Calculated results with some random noise added

Task: estimate the approximate HSE06 result for the Ta_Ge-V_Ge pair in charge state -3 in GeO2 (P42/mnm) (rutile).
Answer: energy barrier for diffusion (excluding formation) (along [0 0 1]) 4.24 eV

Q: What does approximate r2SCAN give for migration of interstitial H in GaAs (F-43m) (zinc-blende, charge -1)?
A: The long-range migration barrier (in all three dimensions) is 0.8 eV.